Surrogate-model predictions

crystal  space group  case  method  result
polar orthorhombic hafnium oxide  Pca2₁  (Sn_Hf + C_O) complex  estimated HSE  association energy for C_O²⁺ + Sn_Hf⁰ → (C_O–Sn_Hf)²⁺ (positive = bound) 1.23 eV
romarchite (tin monoxide)  -  (Liᵢ + Ga_Sn) complex  surrogate HSE  association energy for neutral pair from neutral constituents (positive = bound) 0.8 eV
β-silicon nitride  -  complex formed by interstitial vanadium and interstitial C  ML-HSE  association energy for Cᵢ⁺ + vanadiumᵢ²⁺ → (Cᵢ–vanadiumᵢ)³⁺ (positive = bound) -0.64 eV
monoclinic zirconia  P2₁/c  (Kᵢ + Cuᵢ) complex  ML-estimated HSE  association energy for neutral pair from neutral constituents (positive = bound) 1.2 eV